Estimates for ideal, clean interfaces

| Compound | Theory | Work of separation [J/m²] |
|---|---|---|
| Ti₃B₄(001) on Zr₅Si₃(101̄0) | ML-estimated r2SCAN+rVV10 | 3.36 |